Predictions of a model fitted to DFT for known or invented materials (not first-principles results).

[ML-r²SCAN] ZnCoO3 (P21), (001) surface: specific surface energy = 1.04 J/m^2
[ML-r²SCAN] amorphous Sc43Si26Ta25La6 oxide (remark: a learned potential made the glass): formation energy per atom (ΔE_f) = -3.27 eV atom⁻¹
[ML-r²SCAN] Mg4Sc3Ti5S16 (No. 166): elastic shear modulus = 30.0 GPa
[ML-r2SCAN+rVV10 with HSE06 band edges] trigonal CuScS2(11-20)/low-temperature CrI3(0001) junction: valence band offset of the film with respect to the substrate = 0.70 eV
[ML-r²SCAN] Zr3PC (No. 63): room-temperature resistivity = 35.7 μΩ-cm
[ML-HSEsol] Fr12BiSb7Cl36 (C2): estimated electronic band gap = 3.33 eV
[ML-r²SCAN] BaLaPt2Zn2 (No. 164): B_0 = 69 GPa
[ML-r²SCAN] cesium magnesium tribromide (CsMgBr3) (No. 90): elastic shear modulus = 9.2 GPa
[ML-HSE06 with spin–orbit coupling] ZnMgS (Zn fraction 0.4375)/AlAs, coherently strained to (110)-oriented InP (remark: this method failed a lab check): valence band offset of the first layer with respect to the second layer = -1.53 eV
[ML-HSE06] V10In6C (P-31m): estimated electronic band gap = 0.00 eV
[ML-r²SCAN] calcium pyrovanadate (Ca2V2O7) (No. 63): isotropic average of the lattice thermal conductivity tensor at 300 K without isotopic disorder (phonon Boltzmann equation, r2SCAN meta-GGA) = 3.7 W/(m·K)
[ML-r2SCAN+rVV10] Ge16Si23Te56S5 glass (at.%) (remark: a learned potential made the glass): formation energy per atom (E_form) = 0.00 eV atom⁻¹
[ML-PBEsol] TiBaPb (No. 62), (301) surface: workfunction = 2.84 eV
[ML-HSE06 with spin–orbit coupling] InGaAs (In fraction 0.9375)/Al0.25Ga0.75As0.0625Sb0.9375, coherently strained to (001)-oriented AlAs0.375Sb0.625 (remark: this method failed a lab check): conduction band offset of the second layer with respect to the first layer = 1.13 eV
[ML-r2SCAN+rVV10] bilayer NiTe (remark: this method failed a lab check): ideal work of separation = 0.607 J/m^2
[ML-r2SCAN+rVV10 on a learned potential's paths] Ru4IBr3Cl12 (No. 12), Cl vacancy (Vac_Cl) diffusion, ion charge: 1, path: the easiest: E_m = 0.86 eV
[ML-r2SCAN+rVV10] SrNi3AgSbS5 (No. 82): plasma frequency ω_p = 0.86 eV
[ML-HSE06] Hf3Ni4Bi4 (No. 121), point defect C_Bi (remark: further charges may be stable): (0/+) thermodynamic transition level above the valence band edge = 0.22 eV
[ML-HSE06] Ca4MnTiO8 (P-31m): estimated electronic band gap = 3.78 eV
[ML-r2SCAN+rVV10] hexagonal LaGa2(0001)/tetragonal AlGaAs2(001) [zincblende (100)] (remark: this method failed a lab check): work of separation W_sep = 2.08 J/m^2
[ML-HSE06] C24H18BrCo2KO8 (No. 2), (10-1) surface, from the bulk band edges: valence band maximum below the vacuum level = 5.51 eV
[ML-G0W0@HSE06 with spin-orbit coupling] ZrMn3SiTeS5 (No. 157): estimated electronic band gap = 1.18 eV
[ML-r2SCAN+rVV10] Ge16Si5Sb13Te66 glass (at.%) (remark: a learned potential made the glass): mass density (ρ) = 5.42 g/cc
[ML-r²SCAN] YMg14Ga (No. 43): plasma frequency ω_p = 4.05 eV
[ML-r²SCAN] Cu3Si9B36C (R3m): estimated electronic band gap = 0.23 eV
[ML-HSE06] NaN·2H2O (No. 14), point defect N_i (remark: further charges may be stable): (0/+) thermodynamic transition level above the valence band edge = 1.98 eV
[ML-DD-RSH-CAM] HfZrO4 (Cmmm), Cr on Zr's site (remark: further charges may be stable): (−/0) thermodynamic transition level above the valence band edge = 1.78 eV
[ML-HSE06] CsBaNbO4 (No. 62): estimated electronic band gap = 5.93 eV
[ML-r2SCAN+rVV10] cubic FeSi(110)/CsCl-type YAg(100) (remark: this method failed a lab check): work of separation W_sep = 3.51 J/m^2
[ML-r²SCAN] AgBi3P2Se2 (No. 115), (001) surface: specific surface energy = 0.21 J/m^2
[ML-r2SCAN+rVV10 with HSE06 band edges] face-centered cubic Au(111) on top of hexagonal BeO(10-10) (remark: this method failed a lab check): n-SBH = 5.58 eV
[ML-r²SCAN] MgScZrS4 (No. 74), point defect Vac_S (q = 0), S-rich: formation energy = 4.39 eV